{"formula": "junction between In0.125Al0.5625Ga0.3125N and GaN on Al0.1875Ga0.8125N(10−10)", "xc": "ML-HSE06 + spin-orbit coupling", "remark": "this method failed a lab check", "electron barrier from the first layer into the second [eV]": -0.19}
{"formula": "orthorhombic KTlZnF6", "sg": "Imma", "xc": "ML-r2SCAN", "formation energy [eV/atom]": -2.44}